{"compound": "Bi₂Ti₆V", "space_group": "P6̄2m, #189", "method": "ML-vdW-DF-cx", "formation energy [eV per atom]": -0.1}
{"compound": "Ag₃Ga₅Mg₅Zn₂", "space_group": "Pca2₁, #29", "method": "ML-DFT (r2SCAN)", "formation energy [eV per atom]": -0.1}
{"compound": "AgO₆TlV₂", "space_group": "C2/c, #15", "method": "ML-DFT (r2SCAN)", "formation energy [eV per atom]": -2.0}
{"compound": "BaMgOSr₂", "space_group": "P4/mmm, #123", "method": "ML-r2SCAN+rVV10", "formation energy [eV per atom]": -1.2}
{"compound": "NiCu3O4", "space_group": "P-3m1", "method": "ML-r2SCAN+U+rVV10", "formation energy [eV per atom]": -0.8}
{"compound": "As₂CoCuO₈", "space_group": "P2₁/m, #11", "method": "ML-r2SCAN+U", "formation energy [eV per atom]": -1.1}
{"compound": "CuInRhSc", "space_group": "F4̄3m, #216", "method": "ML-DFT (r2SCAN)", "formation energy [eV per atom]": -0.6}
{"compound": "Ag₃La₂Sc", "space_group": "P4/mmm, #123", "method": "ML-DFT (r2SCAN)", "formation energy [eV per atom]": -0.2}